Q: What does an ML model of a dielectric-dependent hybrid with spin–orbit coupling give for a β-Al1.25In0.25Ga0.5O3/β-Ga1.75In0.25O3 heterostructure on a (−201) β-Al0.25In0.5Ga1.25O3 substrate (remark: this method failed a lab check)?
A: The Ec(β-In0.25Ga1.75O3) - Ec(β-Al1.25In0.25Ga0.5O3) is -0.72 eV.

Q: What does an ML model of a dielectric-dependent hybrid with spin–orbit coupling give for a LaLu0.75In0.25O3/KTaO3 heterostructure on a (001) BaTiO3 substrate (remark: this method failed a lab check)?
A: The Ec(KTaO3) - Ec(LaIn0.25Lu0.75O3) is -2.86 eV.